Surrogate-model predictions

TiB(001)/α-W(100) junction; ML-r2SCAN+rVV10; work of separation W_sep 7.29 J m⁻²
IrSi(011)/KBiS₂(112̄0) junction; ML-r2SCAN+rVV10 (remark: this method failed a lab check: work of separation); work of separation W_sep 0.95 J m⁻²
Fm-3m Co2FeAl(110) on P6/mmm NbAu2(11-20); ML-r2SCAN+rVV10; work of separation W_sep 4.23 J m⁻²
Pm-3m ErMg(110) on R-3m B6P(10-11); ML-r2SCAN+rVV10 (remark: this method failed a lab check: work of separation); work of separation W_sep 3.83 J m⁻²
TaN(112̄0) [P6̄m2]/Gd₂BiO₂(001) junction; ML-r2SCAN+rVV10; work of separation W_sep 2.8 J m⁻²
P6/mmm AlB2(0001) on Pm-3m CoGa(111); ML-r2SCAN+rVV10; work of separation W_sep 4.06 J m⁻²
Cu3Au(111) on Ga2O3(100) (β-gallia structure); ML-r2SCAN+rVV10 (remark: this method failed a lab check: a work of adhesion's change between two substrates); work of separation W_sep 0.75 J m⁻²
Pm-3m LiTl(110) on Fm-3m Ba2MgWO6(110); ML-r2SCAN+rVV10 (remark: this method failed a lab check: work of separation); work of separation W_sep 1.07 J m⁻²
CeO₂(110) (fluorite type)/Al(111) interface; ML-r2SCAN+rVV10 (remark: this method failed a lab check: a work of adhesion's change between two substrates); work of separation W_sep 1.89 J m⁻²
BaS₃(101)/YF₃(101) junction; ML-r2SCAN+rVV10; work of separation W_sep 0.68 J m⁻²
YB₁₂(110)/Ca(110) junction; ML-r2SCAN+rVV10; work of separation W_sep 2.81 J m⁻²
P4/nmm WO3(001) on Fm-3m SrO(100); ML-r2SCAN+rVV10; work of separation W_sep 0.43 J m⁻²
Cs₂PtC₂(101̄0)/Cu₂WS₄(001) junction; ML-r2SCAN+rVV10; work of separation W_sep 0.35 J m⁻²
GaGeTe(0001)/LiCl(100) junction; ML-r2SCAN+rVV10; work of separation W_sep 0.22 J m⁻²
CaSO₄(010)/RuSb₂(101) junction; ML-r2SCAN+rVV10; work of separation W_sep 0.36 J m⁻²
Pm-3m VTc(100) on P213 RhSi(100); ML-r2SCAN+rVV10; work of separation W_sep 4.32 J m⁻²
P63/mmc Mg(0001) on P63/mmc GaS(0001); ML-r2SCAN+rVV10 (remark: this method failed a lab check: work of separation); work of separation W_sep 0.27 J m⁻²
RuO₂(110)/fcc Co(110) junction; ML-r2SCAN+rVV10; work of separation W_sep 2.51 J m⁻²
P42/mmc PtS(101) on Fm-3m LiCl(100); ML-r2SCAN+rVV10; work of separation W_sep 0.6 J m⁻²
CoCr₂O₄(100)/Li₂S(110) junction; ML-r2SCAN+rVV10; work of separation W_sep 1.68 J m⁻²
P63mc MoN(11-20) on Pm-3m PrB6(111); ML-r2SCAN+rVV10; work of separation W_sep 2.76 J m⁻²
CaAg(010)/VIr₃(111) junction; ML-r2SCAN+rVV10; work of separation W_sep 2.67 J m⁻²
Rh(111)/TaSi₂(101̄1) junction; ML-r2SCAN+rVV10; work of separation W_sep 4.75 J m⁻²
Tc(101̄1)/Cd(0001) junction; ML-r2SCAN+rVV10; work of separation W_sep 2.77 J m⁻²